Estimated by a model fitted to DFT

| compound | symmetry | system | functional | remark | result |
|---|---|---|---|---|---|
| HfO2 | Pca21 | P on Hf's site next to interstitial Li | ML-HSE06 | shallow levels aren't counted | transition level above valence band (+2/0) 4.04 eV |
| 4H-SiC | - | complex formed by an oxygen substitutional on carbon and a tin substitutional on carbon (O_{C}–Sn_{C}) | ML-estimated HSE06 | - | binding energy (positive if they attract) (O_C(+2) + Sn_C(0) → O_C–Sn_C(+2)) 0.62 eV |
| AlAs | - | complex formed by a carbon substitutional on aluminum and a lanthanum substitutional on aluminum (C_{Al}–La_{Al}) | surrogate HSE06 | - | binding energy (positive if they attract) (C_Al(-1) + La_Al(0) → C_Al–La_Al(-1)) 0.66 eV |
| beta-Si3N4 | P63/m | Na on Si's site next to Sc on Si's site | ML-HSE06 | shallow levels aren't counted | transition level above valence band (-3/-4) 3.33 eV |